Task: estimate the ML-r2SCAN result for Si and Sc on each other's sites in Sc5Si3 (P63/mcm) (charge: 0).
Answer: energy cost of swapping two nearby atoms 5.08 eV

Q: What does ML-r²SCAN+rVV10 with HSE06 band edges give for the titanium disulfide/single-layer WSSe (Se side down) junction (remark: this method failed a lab check)?
A: The Schottky barrier to the conduction band is 2.02 eV.

Q: What does ML-HSE06 give for KNaV₈Sn₈O₂₈ (Pm, No. 6)?
A: The estimated band gap Eg is 1.88 eV.

Task: estimate the ML-HSE06 + SOC result for ZnS0.125Se0.875/In0.375Al0.625P on GaAs(001) (remark: this method failed a lab check).
Answer: VBO (ZnS₀.₁₂₅Se₀.₈₇₅ − In₀.₃₇₅Al₀.₆₂₅P) -0.19 eV

Q: What does ML-r²SCAN, quasi-harmonic to first order give for Sc₄RhBi (P2₁/m, No. 11)?
A: The r2SCAN-calculated average linear thermal expansivity at T = 300 K is 12.0 ppm/K.

Task: estimate the ML-r2SCAN result for a (11̄0)-oriented surface of Y₈ScAl₇O₂₄ (P1̄, No. 2).
Answer: surface formation energy 1.63 J/m^2

Task: estimate the ML-r²SCAN+rVV10 with HSE06 band edges result for the gallium oxide (0001) (corundum type)–niobium(110) interface.
Answer: Schottky barrier to the conduction band 0.69 eV

Task: estimate the ML model of the study of a defect (r²SCAN, against HSE06's band edges, with one trapped carrier's self-interaction removed) result for a gallium monovacancy in Sc₂GaFeO₆ (R3m, No. 160) (remark: further charges may be stable).
Answer: ΔHf of the defect at EF = E_VBM + Eg/2 in its most favorable growth limit 3.21 eV

Task: estimate the ML-r2SCAN result for a (013)-oriented surface of Lu₂WO₆ (P2/c, No. 13) (from the bulk band edges).
Answer: valence band maximum below the vacuum level 7.25 eV

Q: What does ML-r2SCAN give for AgAuSiSe₃ (Cc, No. 9)?
A: The E_form is -0.28 eV atom⁻¹.

Task: estimate the ML-r²SCAN with HSE06 band edges result for the vanadium tetraphosphide/AlGaN₂(0001̄) interface (remark: this method failed a lab check).
Answer: Schottky barrier to the conduction band 1.38 eV

Task: estimate the ML-HSE06 result for the (001) surface of AgCd2AlO4 (I-42m) (from the bulk band edges).
Answer: valence band maximum below the vacuum level 5.80 eV